Compound & Space group & Theory & Ratio of bulk to shear moduli (K/G) \\
\hline
WGa$_{2}$Nb$_{8}$Nd$_{3}$C$_{3}$ & P1 & ML-r²SCAN & 2.19 \\
ScNiSn & Pnma & ML-r²SCAN & 2.46 \\
ZnRbSb & P4/nmm & ML-r²SCAN & 2.15 \\
IrNiAs & P4/nmm & ML-r²SCAN & 3.51 \\
Ag4InCl7 & P-1 & ML-r²SCAN & 3.59 \\
InRu$_{5}$Ti$_{4}$ & P4/mmm & ML-r²SCAN & 1.99 \\
Rh$_{5}$Cu$_{4}$Zn$_{7}$ZrLa$_{3}$ & Pmm2 & ML-r²SCAN & 3.23 \\
Rh$_{2}$Ta$_{2}$Mg$_{3}$CaO$_{12}$ & C222 & ML-r²SCAN & 2.08 \\
Ti$_{5}$Si$_{4}$ & Pnma & ML-r²SCAN & 1.46 \\
V$_{3}$SrBa$_{4}$O$_{12}$ & P4mm & ML-r²SCAN & 1.94 \\
AuY$_{2}$Se & Cmcm & ML-r²SCAN & 2.29 \\
BeFe$_{2}$ & C2/m & ML-r²SCAN & 1.83 \\
V4Fe3Co & P4/mmm & ML-r²SCAN & 1.48 \\
In$_{8}$PdMg$_{2}$ & P4/mmm & ML-r²SCAN & 4.83 \\
C$_{9}$H$_{9}$FGa$_{2}$O & P$\bar{1}$ & ML-r2SCAN+rVV10 & 2.01 \\
Ga$_{3}$ZnCa & Pnma & ML-r²SCAN & 1.62 \\
Rh$_{4}$Mn$_{6}$U & P$\bar{6}$m2 & ML-r²SCAN & 2.33 \\
Pt$_{18}$Ni$_{6}$Cu$_{4}$Nb$_{3}$Ta & Cmmm & ML-r²SCAN & 2.47 \\
Ga$_{5}$Co$_{6}$ & C2/m & ML-r²SCAN & 2.04 \\
Sn$_{2}$GaRh$_{4}$Sc & P4/mmm & ML-r²SCAN & 3.20 \\
Nd$_5$CuIn$_3$ & P6$_3$/mcm, no. 193 & ML-r2SCAN+rVV10 & 2.38 \\
Zr2Mn6Fe3Si2 & Pmma & ML-r²SCAN & 1.34 \\
Pd$_{7}$Sn$_{7}$Ti & Amm2 & ML-r²SCAN & 2.92 \\
Sr4Ir3O10 & I4/mmm & ML-r²SCAN & 2.47 \\
Sc$_{3}$HfN & Pm$\bar{3}$m & ML-r²SCAN & 1.68 \\
I$_{4}$Au$_{4}$In & I4/m & ML-r²SCAN & 3.09 \\
KRb3H8Br9Cl3O36 & P21/c & ML-r²SCAN & 1.82 \\
Mo$_{3}$Nb$_{4}$Ta & I$\bar{4}$2m & ML-r²SCAN & 3.64 \\
AuBi$_{5}$ & P$\bar{6}$2m & ML-r²SCAN & 4.69 \\
Sc$_{4}$AsSe$_{2}$S & P2/m & ML-r²SCAN & 1.59 \\
Ga$_{3}$AgFe$_{2}$ & P4/mmm & ML-r²SCAN & 2.69 \\
InSr$_{2}$GeSe$_{5}$ & Cmc2$_{1}$ & ML-r2SCAN+rVV10 & 1.96 \\